Compound, Symmetry, Functional, Plasma frequency [eV]
ZnNi6Pd3Rh4, P31m, ML-r²SCAN, 4.6
Zn5Ge4, C2, ML-r²SCAN, 3.8
Sc3Ag2C, Cmmm, ML-r²SCAN, 3.3
Co13Zn3, Amm2, ML-r²SCAN, 5.6
La3Pd2CuAl3, P-62m, ML-r²SCAN, 3.2
La3Pt8Ge, R3m, ML-r²SCAN, 2.8
BaMg3Ni, Cmcm, ML-r²SCAN+rVV10, 3.4
SrHfP2, R-3m, ML-r²SCAN, 1.9